Within ML-r²SCAN, Ca2PdF6 (space group #128) is found to have a hydrostatic bulk modulus of 79 GPa.
Within ML-r²SCAN, ZrVAs2 (space group #186) is found to have a hydrostatic bulk modulus of 108 GPa.
W2CoB2 (space group #127) was studied in ML-r²SCAN, where its hydrostatic bulk modulus equals 329 GPa.
Within ML-r²SCAN, Nb3Al3Mo2 (space group #12) is found to have a hydrostatic bulk modulus of 173 GPa.
Rb4Mg2GaNi2Pd12 (space group I-4m2) was studied in ML-r²SCAN, where its hydrostatic bulk modulus equals 54 GPa.
Within ML-r2SCAN+rVV10, Pu2PTe (space group P63/mmc) is found to have a hydrostatic bulk modulus of 64 GPa.
Within ML-r²SCAN, Ag4Mo5O17 (space group P-1) is found to have a hydrostatic bulk modulus of 60 GPa.
Within ML-r²SCAN, MnRhSe2 (space group #115) is found to have a hydrostatic bulk modulus of 25 GPa.
Within ML-r2SCAN+rVV10, Ba2In7CuSn3O7 (space group P4/mmm) is found to have a hydrostatic bulk modulus of 64 GPa.
Within ML-r²SCAN, Pt3SnSe2S2 (space group C2) is found to have a hydrostatic bulk modulus of 76 GPa.
CaZn2PdAu4 (space group R-3m) was studied in ML-r²SCAN, where its hydrostatic bulk modulus equals 81 GPa.
Sn4Te3Se4S (space group P-6m2) was studied in ML-r2SCAN+rVV10, where its hydrostatic bulk modulus equals 23 GPa.
La2CuZnRh6 (space group P4mm) was studied in ML-r²SCAN, where its hydrostatic bulk modulus equals 145 GPa.
LaAlTeO6 (space group #163) was studied in ML-r²SCAN, where its hydrostatic bulk modulus equals 146 GPa.
BaFe2Al2B (space group #123) was studied in ML-r²SCAN, where its hydrostatic bulk modulus equals 72 GPa.
Within ML-r2SCAN+rVV10, Ba2SeTe (space group #166) is found to have a hydrostatic bulk modulus of 36 GPa.
Within ML-r2SCAN+rVV10, AgGe2Sb3 (space group #9) is found to have a hydrostatic bulk modulus of 53 GPa.
Within ML-r²SCAN, Ba15Mn2Sb6P12Ru (space group C2/c) is found to have a hydrostatic bulk modulus of 38 GPa.
SrCa4Ag2 (space group #11) was studied in ML-r²SCAN, where its hydrostatic bulk modulus equals 22 GPa.
Within ML-r²SCAN, AsSnF5 (space group #15) is found to have a hydrostatic bulk modulus of 12 GPa.
CaY2Zn (space group #123) was studied in ML-r²SCAN, where its hydrostatic bulk modulus equals 36 GPa.
Ca3Mn5P4 (space group Pm) was studied in ML-r²SCAN, where its hydrostatic bulk modulus equals 62 GPa.
Within ML-r2SCAN+rVV10, SrScLiSe3 (space group #148) is found to have a hydrostatic bulk modulus of 50 GPa.
Zr3Ir2CSn3 (space group #189) was studied in ML-r²SCAN, where its hydrostatic bulk modulus equals 163 GPa.